Within ML-r2SCAN, quasi-harmonic to first order, Zn3TiO5 [Pca21] is found to have a mean linear thermal expansion coefficient at 300 K from r2SCAN of 6 ×10⁻⁶ K⁻¹.
amorphous hafnium titanium niobium oxide (Hf₀.₆₃Ti₀.₁₉Nb₀.₁₈O₂.₀₉) was studied in ML-DFT-r2SCAN (remark: a learned potential made the glass), where its static relative permittivity equals 21.
Within ML-RPBE, a (0001)-oriented Pt₁₅RbS₂ surface [No. 147] is found to have a ΔE_CO* (RPBE) of -0.7 eV.
Within ML-DFT-r2SCAN, Pt₄NiEr [No. 47] is found to have a B_0 of 200 GPa.
Within ML-DFT-r2SCAN, Ba2Ag [Pnma] is found to have an E_f of -0.1 eV/atom.
Within ML-r2SCAN+rVV10, a film of HfS₂(0001) (P3̄m1) on ZnSb(010) (Pbca) (remark: this method failed a lab check) is found to have a W_sep of 0.2 J m⁻².
Ga(010) on top of polar orthorhombic hafnia-structured HfO₂(100) was studied in ML-r2SCAN+rVV10 with HSE06 band edges, where its φ_Bn equals 1.8 eV.
ScAgSe₂ [No. 164] (at T = 300 K) was studied in ML-DFT-r2SCAN, where its phonon thermal conductivity of the isotopically pure crystal equals 1.2 W/mK.